hexagonal Hf15MoN16 (space group No. 187), (0001) face
functional: ML-r2SCAN
surface energy: 2.24 J/m²

monoclinic Bi2CaSe4 (space group No. 10), (111) face
functional: ML-r2SCAN
surface energy: 0.30 J/m²